Values estimated by a neural network for real and hypothetical materials.

Within ML-r2SCAN, a (011) slab of O2 Se2 Sn1 Zr1 in Pmma, #51 is found to have an ionisation energy of 5.96 eV.
The (110) surface of Mn3(BO3)2 in Pnnm was studied in ML-r²SCAN+U, where its ionisation energy equals 5.02 eV.
A (001) slab of Fe2 Mg1 O4 in R-3m, #166 was studied in ML-r²SCAN+U+rVV10, where its ionisation energy equals 6.64 eV.
Within ML-r²SCAN+rVV10, a (110) slab of F24 N8 Pt1 Ru1 in Amm2, #38 is found to have an ionisation energy of 8.33 eV.
Within ML-r2SCAN, a (401) slab of Bi8 O9 Se3 in P21/m, #11 is found to have an ionisation energy of 4.78 eV.
The (010) surface of Zn4Cd2SiNi2Se5S4 in Pc was studied in ML-r2SCAN, where its ionisation energy equals 5.17 eV.
A (100) slab of Ga5 Os2 Si1 in Cmm2, #35 was studied in ML-r2SCAN, where its ionisation energy equals 4.63 eV.
Within ML-r2SCAN, a (110) slab of half-Heusler LiCdSb is found to have an ionisation energy of 4.24 eV.
Within ML-r2SCAN, a (110) slab of Al3 H1 Li4 O12 Si3 in P-43n, #218 is found to have an ionisation energy of 5.95 eV.
Within ML-r²SCAN+rVV10, a (10-14) slab of Fe1 Sb2 Se4 in R-3m, #166 is found to have an ionisation energy of 4.57 eV.
Within ML-r²SCAN+rVV10, a (11-2) slab of As2 Cr1 Cu1 S6 in C2, #5 is found to have an ionisation energy of 5.64 eV.
The (001) surface of InAlSb2 in P-4m2 was studied in ML-r2SCAN, where its ionisation energy equals 4.74 eV.
A (001) slab of F20 Pb7 Sb2 in P-1, #2 was studied in ML-r²SCAN+rVV10, where its ionisation energy equals 7.05 eV.
A (001) slab of Lu2 O6 Sr3 in P21/c, #14 was studied in ML-r2SCAN, where its ionisation energy equals 4.44 eV.
A (100) slab of Ca1 Fe2 Li1 N4 Si1 in I-4, #82 was studied in ML-r²SCAN+rVV10, where its ionisation energy equals 3.72 eV.
A (10-10) slab of Cu1 O3 Si1 in P63/m, #176 was studied in ML-r²SCAN+U+rVV10, where its ionisation energy equals 7.02 eV.
The (110) surface of Na2HgO4 in I-42d was studied in ML-r²SCAN+U+rVV10, where its ionisation energy equals 5.20 eV.
A (001) slab of Ag6 Mo10 O33 in P-1, #2 was studied in ML-r2SCAN, where its ionisation energy equals 6.63 eV.
Within ML-r²SCAN+rVV10, the (10-12) surface of Zn3SSe2 in P3m1 is found to have an ionisation energy of 6.07 eV.
The (122) surface of C8H11N5 in P-1 was studied in ML-r2SCAN, where its ionisation energy equals 5.65 eV.
The (001) surface of NiNb2N4 in P4122 was studied in ML-r2SCAN, where its ionisation energy equals 5.02 eV.
A (130) slab of Al1 Se3 Y1 in Pnma, #62 was studied in ML-r2SCAN, where its ionisation energy equals 5.92 eV.
A (001) slab of Na2 O2 Pb1 in I4/mmm, #139 was studied in ML-r2SCAN, where its ionisation energy equals 4.13 eV.
Within ML-r2SCAN, a (001) slab of Ga3 Rb1 in I-4m2, #119 is found to have an ionisation energy of 2.57 eV.
Within ML-r²SCAN+rVV10, a (111) slab of O7 Sc2 Zr2 in C2/m, #12 is found to have an ionisation energy of 6.58 eV.
A (110) slab of H2 O3 Zn2 in C2/m, #12 was studied in ML-r2SCAN, where its ionisation energy equals 5.88 eV.
A (0001) slab of Cs1 La2 Nb1 O6 in R-3, #148 was studied in ML-r2SCAN, where its ionisation energy equals 3.85 eV.
A (100) slab of Ge2 Mg5 N6 in C2/c, #15 was studied in ML-r2SCAN, where its ionisation energy equals 4.27 eV.
A (001) slab of K2 O4 W1 in P-1, #2 was studied in ML-r²SCAN+rVV10, where its ionisation energy equals 6.47 eV.
Within ML-r²SCAN+rVV10, a (110) slab of As1 N2 Na1 in I-42d, #122 is found to have an ionisation energy of 5.62 eV.
Within ML-r2SCAN, a (110) slab of F9 K5 Ti1 in Pmc21, #26 is found to have an ionisation energy of 6.27 eV.
A (101) slab of In2 O5 Sn1 in Pnma, #62 was studied in ML-r2SCAN, where its ionisation energy equals 6.84 eV.